Output of a DFT surrogate for real and hypothetical materials (not first-principles results).

## monoclinic Ca2 Cr1 Mg1 O7 Sr1 [P21/c]
ML-r2SCAN+U results
hole effective mass mp*: 4 m0

## hexagonal As4 Cu1 Na3 Sr4 [P63/mmc]
ML-r2SCAN+rVV10 results
K0: 43 GPa

## orthorhombic Pt11 Se4 Sn1 Y8 Zr1 [Pnnm]
ML-r2SCAN+rVV10 results
ωp: 2.3 eV

## Al5As3S3 [Pmm2], S on As's site
ML-r2SCAN with HSE06 band edges results
remark: further charges may be stable
(+/0) level relative to the valence band maximum: 2.2 eV

## a-Ta2O5–GeO2–ZrO2 (66.7 mol% Ta2O5, 18.3 mol% GeO2, 15 mol% ZrO2)
ML-r2SCAN with HSE06's shift results
remark: a learned potential made the glass; this method failed a lab check
estimated E_Tauc: 4.7 eV

## rhombohedral Cu1 Fe1 Pb1 Sb1 Ti2 [R3m]
ML-PBEsol results
formation energy per atom: -0.3 eV atom⁻¹

## trigonal B14 Be2 Se3 V2 Zr3 [P3m1]
ML-r²SCAN results
mean linear CTE at 300 K: 7 ×10⁻⁶ K⁻¹

## trigonal C8 K1 O6 Ta3 Ti9 [P31m]
ML-r²SCAN results
modulus of rigidity: 59 GPa

## a-Al2O3–La2O3–TiO2 (61.8 mol% Al2O3, 20 mol% La2O3, 18.2 mol% TiO2)
ML-r²SCAN results
remark: a learned potential made the glass
static dielectric constant: 14

## tetragonal N5 Zr6 [P4/mmm]
ML-r²SCAN results
estimated energy band gap: 0.0 eV

## tetragonal Al1 In1 Li2 Te4 [I-4], Er_{Li}
an ML model of the study of a defect (r2SCAN+rVV10, against HSE06's band edges) results
remark: further charges may be stable
formation energy of the defect with the Fermi level at mid-gap, under growth conditions that favour it: 1.9 eV

## a-SiO2–TiO2–WO3 (51 mol% SiO2, 36 mol% TiO2, 13 mol% WO3)
ML-r2SCAN+rVV10 results
remark: a learned potential made the glass
dens.: 3.2 g/cm^3